Calculated results with some random noise added

- 4H-SiC (space group P63mc), Ga on Si's site next to Sc on Si's site: approximate HSE06 E$_b$ for E$_F$ = E$_v$ + E$_g$/2 (positive = bound) -0.41 eV
- HfO2 (space group Pca21), La on Hf's site next to N on O's site: approximate HSE06 (remark: La_Hf–N_O(+4) has rearranged away from the named sites; La_Hf–N_O(+4) may not be converged; the host may rearrange around La_Hf(+2); the host may rearrange around N_O(+7); N_O(+7) may not be converged) E$_b$ for Fermi level at the host's own trapped hole's level (positive = bound) 0.34 eV
- sapphire (Al$_2$O$_3$), Y–Ge complex ($\mathrm{Y_{Al}}$–$\mathrm{Ge_{Al}}$): approximate HSE06 E$_b$ for $\mathrm{Ge_{Al}}^{-1}$ + $\mathrm{Y_{Al}}^{0}$ -> ($\mathrm{Ge_{Al}}$–$\mathrm{Y_{Al}}$)$^{-1}$ (positive = bound) 0.21 eV
- GaN, vacancy–O complex ($\mathrm{v_{Ga}}$–$\mathrm{O_{N}}$): approximate HSE06 E$_b$ for $\mathrm{O_{N}}^{+1}$ + $\mathrm{v_{Ga}}^{-2}$ -> ($\mathrm{O_{N}}$–$\mathrm{v_{Ga}}$)$^{-1}$ (positive = bound) 1.98 eV